Machine-learning estimates, not calculations

formula  space group  system  method  result
ferroelectric orthorhombic HfO₂  -  Coᵢ-Ag_Hf  ML-predicted HSE06  Eb for neutral defects (energy cost of separating the pair) 7.01 eV
wurtzite ZnO  -  Feᵢ-Sc_Zn  surrogate HSE06  Eb for neutral defects (energy cost of separating the pair) 0.06 eV
wurtzite GaN  P6₃mc  Gaᵢ-Be_Ga  estimated HSE06  Eb for EF = Ev + Eg/2 (energy cost of separating the pair) 4.18 eV
4H-SiC  P63mc  Sb on C's site next to a vacancy of C  estimated HSE06  Eb for Sb_C (q = +1) + V_C (q = -1) -> (Sb_C–V_C) (q = 0) (energy cost of separating the pair) 2.44 eV
InGaZnO₄  P2/m  Oᵢ-La_Ga, ordered alloy  estimated HSE06  Eb for La_Ga (q = +1) + Oᵢ (q = +1) -> (La_Ga–Oᵢ) (q = +2) (energy cost of separating the pair) 0.42 eV
beta-Si₃N₄  -  Oᵢ-Zr_Si  ML-HSE06  Eb for Zr_Si (q = 0) + Oᵢ (q = 0) -> (Zr_Si–Oᵢ) (q = 0) (energy cost of separating the pair) 0.95 eV
diamond cubic Si  Fd-3m  Te on Si's site next to interstitial Co  estimated HSE06  Eb for Te_Si (q = +2) + Coᵢ (q = +1) -> (Te_Si–Coᵢ) (q = +3) (energy cost of separating the pair) -0.83 eV
baddeleyite (ZrO₂)  -  Ti_Zr-Cd_Zr  estimated HSE06  Eb for neutral defects (energy cost of separating the pair) 0.35 eV
α-Al₂O₃  R-3c  Zn_Al-Na_Al  ML-estimated HSE06  Eb for neutral defects (energy cost of separating the pair) 0.68 eV
β-Ga₂O₃  C2/m  P_Ga-P_Ga  estimated HSE06  Eb for P_Ga (q = 0) + P_Ga (q = +2) -> (P_Ga–P_Ga) (q = +2) (energy cost of separating the pair) 0.88 eV
α-quartz SiO₂  -  Oᵢ-Mg_Si  ML-predicted HSE06  Eb for Mg_Si (q = -2) + Oᵢ (q = 0) -> (Mg_Si–Oᵢ) (q = -2) (energy cost of separating the pair) 0.6 eV
rock-salt MgO  -  Ti_Mg-Cu_Mg  ML-HSE06  Eb for Cu_Mg (q = +1) + Ti_Mg (q = +2) -> (Cu_Mg–Ti_Mg) (q = +3) (energy cost of separating the pair) -0.65 eV